Estimates, from a fitted model

For each compound: ML-estimated thermal conductivity [W/(m K)]; ML-estimated volume per atom [Å³]; ML-estimated formation energy [eV/atom]
Zr0.34Nb0.66Zn: 20 16.59 -0.28
Y2.4Nd0.6Ga5O12: 5.5 11.85 -2.9
CsAg2Cl3: 0.19 28.8 -1.2
B3Ba4GaO10: 1.9 14.72 -3.0
KSmGeS4: 1.2 25.7 -1.5
KCu2BBr2O3: 2.2 19.24 -1.5
BaTl2S2: 0.8 30.3 -1.2
Cr3Ag3SiTe8: 0.63 25.8 -0.29
InO: 21 17.51 -1.6
MgSc2Te4: 2.0 30.0 -1.3
MgHfS3: 2.3 20.4 -1.8
Eu5As6Ge2: 1.5 26.8 -1.0
Ca0.92Mg0.08CO3: 2.4 11.66 -2.5
Ca3Pt2O7: 4.4 12.08 -2.1
AgSbP2S6: 1.0 22.0 -0.29
LiY0.84Lu0.16F4: 4.6 11.89 -4.1